# Machine-learning estimates for real and hypothetical materials (not first-principles results)

formula; symmetry; theory; modulus of elasticity in shear [GPa]
Ni4Pb3As4; Pm, no. 6; ML-r²SCAN+rVV10; 29.2
Al7Mg; Fm-3m; ML-DFT (LDA); 38.6
WPtPd; Cmcm, no. 63; ML-DFT (r2SCAN); 108
InAgMg2; P4/mmm, no. 123; ML-DFT (r2SCAN); 18.4
AuSn2Sb; R3m; ML-r²SCAN+rVV10; 19.1
Zr2Ni4GaSi3; P-4m2; ML-DFT (r2SCAN); 80
Ba3CaTa4O32; P42mc; ML-DFT (r2SCAN); 21.2
AgPdLa3; P-1, no. 2; ML-DFT (r2SCAN); 11.1